Estimated by a model fitted to DFT

[ML-HSE06] polar orthorhombic HfO2 (Pca21), substitutional Se on the O site directly beside Sn occupying one Hf site (remark: shallow levels aren't counted): distance of the +4/+2 level below the conduction band = 5.01 eV
[estimated HSE06] alpha-quartz SiO2 (P3221), complex of As on the Si site and Na in place of one Si atom (remark: shallow levels aren't counted): energy of the 0/-1 transition below the conduction band bottom = 5.18 eV